Machine-learning estimates, not calculations

| Formula | Space group | System | Theory | Remark | +2/+1 ionization level above the VBM [eV] |
|---|---|---|---|---|---|
| monoclinic HfO2 | P21/c | one Al atom in place of a host Hf atom next to the Ni interstitial | ML-HSE06 | shallow levels aren't counted | 1.54 |